{"formula": "CuZn(110) on KCl(001) (rock salt structure)", "xc": "ML-r²SCAN+rVV10 with HSE06 band edges", "Schottky barrier to the conduction band [eV]": 3.38}
{"formula": "copper (111)/calcium zirconate (001) (orthorhombic perovskite type)", "xc": "ML-r²SCAN+rVV10 with HSE06 band edges", "Schottky barrier to the conduction band [eV]": 1.91}
{"formula": "copper (111)/calcium carbonate (10−14) (calcite type)", "xc": "ML-r²SCAN+rVV10 with HSE06 band edges", "Schottky barrier to the conduction band [eV]": 3.73}
{"formula": "Pd(001) on BaWO4(101) (scheelite structure)", "xc": "ML-r²SCAN+rVV10 with HSE06 band edges", "Schottky barrier to the conduction band [eV]": 3.00}
{"formula": "cadmium (0001)/Al2SiO5 (101) (andalusite type)", "xc": "ML-r²SCAN+rVV10 with HSE06 band edges", "Schottky barrier to the conduction band [eV]": 2.43}
{"formula": "Cu(111) on YF3(111) (β-YF3 structure)", "xc": "ML-r²SCAN+rVV10 with HSE06 band edges", "Schottky barrier to the conduction band [eV]": 4.29}
{"formula": "Pd(001) on BeO(11−20) (wurtzite structure)", "xc": "ML-r²SCAN+rVV10 with HSE06 band edges", "Schottky barrier to the conduction band [eV]": 5.65}
{"formula": "palladium (001)/lithium aluminate (100) (γ-LiAlO2 type)", "xc": "ML-r²SCAN+rVV10 with HSE06 band edges", "Schottky barrier to the conduction band [eV]": 2.80}
{"formula": "Ir(001) on Sr2TiO4(001) (K2NiF4 structure)", "xc": "ML-r²SCAN+rVV10 with HSE06 band edges", "Schottky barrier to the conduction band [eV]": 0.70}
{"formula": "ruthenium aluminide (110)/sodium oxide (111) (antifluorite type)", "xc": "ML-r²SCAN+rVV10 with HSE06 band edges", "Schottky barrier to the conduction band [eV]": 2.46}
{"formula": "nickel monoaluminide (110)/gallium oxide (100) (β-gallia structure)", "xc": "ML-r²SCAN+rVV10 with HSE06 band edges", "Schottky barrier to the conduction band [eV]": 0.29}
{"formula": "lanthanum (111)/zirconia (101) (tetragonal zirconia structure)", "xc": "ML-r²SCAN+rVV10 with HSE06 band edges", "Schottky barrier to the conduction band [eV]": 0.93}
{"formula": "silver (001)/potassium magnesium fluoride (110) (cubic perovskite type)", "xc": "ML-r²SCAN+rVV10 with HSE06 band edges", "Schottky barrier to the conduction band [eV]": 3.33}
{"formula": "copper (111)/zirconia (100) (polar orthorhombic hafnia structure)", "xc": "ML-r²SCAN+rVV10 with HSE06 band edges", "Schottky barrier to the conduction band [eV]": 1.38}
{"formula": "indium (101)/lanthanum indate (010) (orthorhombic perovskite type)", "xc": "ML-r²SCAN+rVV10 with HSE06 band edges", "Schottky barrier to the conduction band [eV]": 1.53}
{"formula": "nickel monoaluminide (110)/lead tungstate (101) (scheelite type)", "xc": "ML-r²SCAN+rVV10 with HSE06 band edges", "Schottky barrier to the conduction band [eV]": 1.74}
{"formula": "Sb(0001) on Sr-ended SrSnO3(010) (orthorhombic perovskite structure)", "xc": "ML-r²SCAN+rVV10 with HSE06 band edges", "Schottky barrier to the conduction band [eV]": 1.47}
{"formula": "tantalum (110)/zinc tungstate (010) (wolframite type)", "xc": "ML-r²SCAN+rVV10 with HSE06 band edges", "Schottky barrier to the conduction band [eV]": 0.39}
{"formula": "bismuth (0001)/silicon nitride (0001) (α-silicon nitride structure)", "xc": "ML-r²SCAN+rVV10 with HSE06 band edges", "Schottky barrier to the conduction band [eV]": 3.97}
{"formula": "antimony (0001)/zirconia (−111) (baddeleyite structure)", "xc": "ML-r²SCAN+rVV10 with HSE06 band edges", "Schottky barrier to the conduction band [eV]": 1.68}
{"formula": "molybdenum (110)/magnesium titanate (10−14) (ilmenite type)", "xc": "ML-r²SCAN+rVV10 with HSE06 band edges", "Schottky barrier to the conduction band [eV]": 0.91}
{"formula": "CuZn (110)/magnesium silicon nitride (100) (β-NaFeO2 type)", "xc": "ML-r²SCAN+rVV10 with HSE06 band edges", "Schottky barrier to the conduction band [eV]": 3.28}
{"formula": "Au(001) on La2SiO5(−101) (X1 oxyorthosilicate structure)", "xc": "ML-r²SCAN+rVV10 with HSE06 band edges", "Schottky barrier to the conduction band [eV]": 3.55}
{"formula": "tantalum (110)/Sn-terminated strontium stannate (010) (orthorhombic perovskite type)", "xc": "ML-r²SCAN+rVV10 with HSE06 band edges", "Schottky barrier to the conduction band [eV]": 0.15}
{"formula": "rhenium (0001)/yttrium oxyfluoride (0001) (rhombohedral oxyfluoride type)", "xc": "ML-r²SCAN+rVV10 with HSE06 band edges", "Schottky barrier to the conduction band [eV]": 2.97}
{"formula": "potassium (110)/cadmium fluoride (110) (fluorite type)", "xc": "ML-r²SCAN+rVV10 with HSE06 band edges", "Schottky barrier to the conduction band [eV]": -0.23}
{"formula": "Cu3Au (111)/tin dioxide (110) (rutile type)", "xc": "ML-r²SCAN+rVV10 with HSE06 band edges", "Schottky barrier to the conduction band [eV]": -0.15}
{"formula": "Pt3Sn (111)/yttrium phosphate (100) (zircon type)", "xc": "ML-r²SCAN+rVV10 with HSE06 band edges", "Schottky barrier to the conduction band [eV]": 4.22}
{"formula": "CuAu(101) on ZnO(11−20) (wurtzite structure)", "xc": "ML-r²SCAN+rVV10 with HSE06 band edges", "Schottky barrier to the conduction band [eV]": 0.38}
{"formula": "Ta(110) on PbF2(111) (fluorite structure)", "xc": "ML-r²SCAN+rVV10 with HSE06 band edges", "Schottky barrier to the conduction band [eV]": 2.26}
{"formula": "Ag(111) on GaN(11−20) (wurtzite structure)", "xc": "ML-r²SCAN+rVV10 with HSE06 band edges", "Schottky barrier to the conduction band [eV]": 1.28}
{"formula": "Pt(111) on Ca-ended CaTiO3(010) (orthorhombic perovskite structure)", "xc": "ML-r²SCAN+rVV10 with HSE06 band edges", "Schottky barrier to the conduction band [eV]": 1.74}